cubic dititanium carbide (110)/tetragonal tin monoxide (001) interface; ML-r²SCAN+rVV10 with HSE06 band edges (remark: this method failed a lab check); electron barrier: -0.06 eV
Im-3m V(111) on Fm-3m CrN(100); ML-r²SCAN+rVV10 with HSE06 band edges (remark: this method failed a lab check); electron barrier: 0.38 eV
cubic HfW2(100)/rhombohedral bismuth telluride (0001) interface; ML-r²SCAN+rVV10 with HSE06 band edges (remark: this method failed a lab check); electron barrier: -0.46 eV
P63/mmc Sr(10-10) on Pnna SnWO4(010); ML-r²SCAN+rVV10 with HSE06 band edges (remark: this method failed a lab check); electron barrier: -0.11 eV
CrB-type tantalum monoboride (010)/cubic barium zirconate (100) interface; ML-r²SCAN+rVV10 with HSE06 band edges (remark: this method failed a lab check); electron barrier: 1.08 eV
Fm-3m Au(111) on Fm-3m Li3Sb(110), fit 2; ML-r²SCAN+rVV10 with HSE06 band edges (remark: this method failed a lab check); electron barrier: 0.64 eV
L12 ThRh3(100)/cubic antiperovskite Ca3PN(110) interface; ML-r²SCAN+rVV10 with HSE06 band edges (remark: this method failed a lab check); electron barrier: 1.23 eV
tetragonal Y2BiO2(001)/cubic silicon(110) interface, lattice match 2; ML-r²SCAN+rVV10 with HSE06 band edges (remark: this method failed a lab check); electron barrier: 0.65 eV
hexagonal pentatitanium trisilicide (10-10)/hexagonal tungsten disulfide (0001) interface; ML-r²SCAN+rVV10 with HSE06 band edges (remark: this method failed a lab check); electron barrier: 0.57 eV
CrB-type nickel monoboride (010)/rock-salt nickel oxide (100) interface; ML-r²SCAN+rVV10 with HSE06 band edges (remark: this method failed a lab check); electron barrier: 2.70 eV
Pm-3n V3Sb(110) on Fm-3m NaCl(100); ML-r²SCAN+rVV10 with HSE06 band edges (remark: this method failed a lab check); electron barrier: 1.13 eV
Pm-3m HoHg(110) on F-43m InSb(111)A; ML-r²SCAN+rVV10 with HSE06 band edges (remark: this method failed a lab check; 4f levels left out); electron barrier: -0.09 eV
Fm-3m Al(111) on Pmn21 Ag3PSe4(010); ML-r²SCAN+rVV10 with HSE06 band edges (remark: this method failed a lab check); electron barrier: 0.54 eV
Fm-3m La(110) on P4/nmm PrOBr(001); ML-r²SCAN+rVV10 with HSE06 band edges (remark: this method failed a lab check; 4f levels left out); electron barrier: 0.71 eV
tetragonal Zr3Te(100)/orthorhombic silicon disulfide (110) interface; ML-r²SCAN+rVV10 with HSE06 band edges (remark: this method failed a lab check); electron barrier: 1.31 eV
Pnma TiSi(110) on I4/mmm Sr3Ti2O7(001); ML-r²SCAN+rVV10 with HSE06 band edges (remark: this method failed a lab check); electron barrier: 0.11 eV
Im-3m Ta(110) on C2/c PrNbO4(010); ML-r²SCAN+rVV10 with HSE06 band edges (remark: this method failed a lab check; 4f levels left out); electron barrier: 0.79 eV
rhombohedral PdCoO2(0001)/rock-salt magnesium oxide (100) interface; ML-r²SCAN+rVV10 with HSE06 band edges (remark: this method failed a lab check); electron barrier: 2.96 eV
Im-3m Nb(110) on I4/mmm BaO2(110); ML-r²SCAN+rVV10 with HSE06 band edges (remark: this method failed a lab check); electron barrier: 0.90 eV
orthorhombic palladium monosilicide (101)/cubic germanium telluride (100) interface; ML-r²SCAN+rVV10 with HSE06 band edges (remark: this method failed a lab check); electron barrier: 0.39 eV
P63/mmc Zr(0001) on C2/m AlNbO4(110); ML-r²SCAN+rVV10 with HSE06 band edges (remark: this method failed a lab check); electron barrier: 0.55 eV
Fm-3m TiN(100) on P21/c Ba2Bi2O5(011); ML-r²SCAN+rVV10 with HSE06 band edges (remark: this method failed a lab check); electron barrier: -0.05 eV
AuCu3-type TmIn3(100)/rhombohedral Sr3P2O8(01-12) interface, lattice match 2; ML-r²SCAN+rVV10 with HSE06 band edges (remark: this method failed a lab check; 4f levels left out); electron barrier: 2.17 eV
L12 ThRh3(110)/orthorhombic tetraindium triselenide (010) interface; ML-r²SCAN+rVV10 with HSE06 band edges (remark: this method failed a lab check); electron barrier: 0.15 eV
cubic lanthanum tristannide (100)/orthorhombic lanthanum yttrium oxide (100) interface; ML-r²SCAN+rVV10 with HSE06 band edges (remark: this method failed a lab check); electron barrier: 2.39 eV
cubic Cu3Au(100)/sillenite bismuth silicon oxide (110) interface; ML-r²SCAN+rVV10 with HSE06 band edges (remark: this method failed a lab check); electron barrier: 1.10 eV
trigonal nickel ditelluride (0001)/tetragonal bismuth oxyselenide (101) interface; ML-r²SCAN+rVV10 with HSE06 band edges (remark: this method failed a lab check); electron barrier: 0.32 eV
orthorhombic nickel germanide (001)/hexagonal indium nitride (10-10) interface; ML-r²SCAN+rVV10 with HSE06 band edges (remark: this method failed a lab check); electron barrier: -0.72 eV
D03 LaMg3(111)/tetragonal tungsten trioxide (001) interface; ML-r²SCAN+rVV10 with HSE06 band edges (remark: this method failed a lab check); electron barrier: -1.00 eV
tetragonal trinickel phosphide (110)/cubic zinc sulfide (100) interface; ML-r²SCAN+rVV10 with HSE06 band edges (remark: this method failed a lab check); electron barrier: 1.79 eV
tetragonal zirconium dihydride (101)/rhombohedral RbNdSe2(10-14) interface, lattice match 2; ML-r²SCAN+rVV10 with HSE06 band edges (remark: this method failed a lab check; 4f levels left out); electron barrier: 0.43 eV
Fm-3m NbN(100) on R-3 ZnTiO3(0001); ML-r²SCAN+rVV10 with HSE06 band edges (remark: this method failed a lab check); electron barrier: 0.66 eV